Approximate values: calculated results with some random noise added.

Next is CuGaS$_{2}$(110) deposited on CdTe(110), where approximate r2SCAN+rVV10 with HSE06 band edges puts the valence band discontinuity ΔE$_{v}$ (positive if higher in CuGaS$_{2}$) at -0.92 eV.
Going by approximate r2SCAN+rVV10 with HSE06 band edges, the valence band discontinuity ΔE$_{v}$ (positive if higher in ZnGeO$_{3}$) for ZnGeO$_{3}$(0001) deposited on c-BN(111)B should be -3.15 eV.
Note that the approximate r2SCAN+rVV10 with HSE06 band edges valence band discontinuity ΔE$_{v}$ (positive if higher in LiCl) for LiCl(100) deposited on ScAlN$_{2}$(010) [wurtzite (10-10)] is about -2.8 eV.
Note that the approximate r2SCAN+rVV10 with HSE06 band edges valence band discontinuity ΔE$_{v}$ (positive if higher in MoS$_{2}$) for P63/mmc MoS2(0001) on R-3 Ba2BiSbO6(0001) is about -0.80 eV.
For reference, the approximate r2SCAN+rVV10 with HSE06 band edges valence band discontinuity ΔE$_{v}$ (positive if higher in ZnAl$_{2}$O$_{4}$) for ZnAl$_{2}$O$_{4}$(110) deposited on LiAlSi(110) is about -4.96 eV.
According to approximate r2SCAN+rVV10 with HSE06 band edges, the valence band discontinuity ΔE$_{v}$ (positive if higher in LuVO$_{4}$) for LuVO$_{4}$(100) deposited on Ca$_{2}$GeO$_{4}$(101) equals about -0.47 eV.
